Rough figures, taken from calculations and perturbed at random.

The metastable (-1/-2) defect level below the bottom of the conduction band obtained with approximate HSE for a Na–B defect pair (Na_i–B_Si) in alpha-quartz SiO2 (remark: the host may rearrange around B_Si–Na_i(-2); some electrons of B_Si–Na_i(-2) may be the host's own) is 1.66 eV.
The approximate HSE functional places the metastable (0/-1) defect level below the bottom of the conduction band for F on O's site in HfO2 (Pca21) at about 0.3 eV.
System: interstitial H in hexagonal La2O3 (P-3m1); functional: approximate HSE; metastable (+1/0) defect level below the bottom of the conduction band: 0.30 eV.
The approximate HSE functional places the metastable (+1/0) defect level below the bottom of the conduction band for a vacancy–Ge defect pair (V_O–Ge_Y) in C-type Y2O3 at about 1.79 eV.
In this work, the metastable (+5/+4) defect level below the bottom of the conduction band for substitutional N on the O site (N_O) in tetragonal HfSiO4 (I4_1/amd, tetragonal) (remark: N_O(+5) may not be converged; the host may rearrange around N_O(+5)) at the approximate HSE level is 6.58 eV.
For a Sn–N defect pair (Sn_Hf–N_O) in monoclinic HfO2 (P2_1/c, monoclinic), the metastable (+3/+2) defect level below the bottom of the conduction band at the approximate HSE level of theory is 4.71 eV.
This section concerns a Sr–Sr defect pair (Sr_Hf–Sr_Hf) in monoclinic HfO2 (P2_1/c, monoclinic) (remark: the host may rearrange around Sr_Hf–Sr_Hf(-2)), whose metastable (-1/-2) defect level below the bottom of the conduction band in approximate HSE is 4.32 eV.
In the case of a vacancy–F defect pair (V_O–F_O) in monoclinic HfZrO4 (Pc, monoclinic, an ordered alloy), the metastable (0/-1) defect level below the bottom of the conduction band from approximate HSE is about 0.35 eV.
For a system consisting of a N–Mg defect pair (N_O–Mg_Ti) in anatase TiO2, the approximate HSE metastable (+4/+3) defect level below the bottom of the conduction band is about 2.06 eV.
Our approximate HSE estimate of the metastable (+1/0) defect level below the bottom of the conduction band for a vacancy–O defect pair (V_N–O_N) in β-Si3N4 is 4.74 eV.
For a Sn–O defect pair (Sn_In–O_P) in zinc-blende InP (F-43m, cubic), the metastable (+1/0) defect level below the bottom of the conduction band at the approximate HSE level of theory is about 1.1 eV.
Approximate HSE puts the metastable (+4/+3) defect level below the bottom of the conduction band for a H–N defect pair (H_i–N_O) in orthorhombic HfO2 (Pca2_1, orthorhombic) at 4.81 eV.
Based on approximate HSE, the metastable (-1/-2) defect level below the bottom of the conduction band for Sr on Hf's site next to Ti on Hf's site in HfZrO4 (Pc, an ordered alloy) is estimated at 4.35 eV.
Based on approximate HSE, the metastable (-1/-2) defect level below the bottom of the conduction band for a vacancy–Ge defect pair (V_Y–Ge_Y) in cubic Y2O3 is estimated at 3.81 eV.
Density functional theory with approximate HSE puts the metastable (0/-1) defect level below the bottom of the conduction band for a Ga–Al defect pair (Ga_Hf–Al_Hf) in monoclinic HfZrO4 (Pc, monoclinic, an ordered alloy) (remark: the host may rearrange around Al_Hf–Ga_Hf(0)) at about 3.60 eV.
Based on approximate HSE, the metastable (-2/-3) defect level below the bottom of the conduction band for a vacancy–Si defect pair (V_Hf–Si_Hf) in ferroelectric orthorhombic HfO2 (remark: the host may rearrange around Si_Hf–v_Hf(-2)) is estimated at 3.99 eV.
Density functional theory with approximate HSE puts the metastable (-1/-2) defect level below the bottom of the conduction band for a Cd–Be defect pair (Cd_In–Be_In) in zinc-blende InP at 1.09 eV.
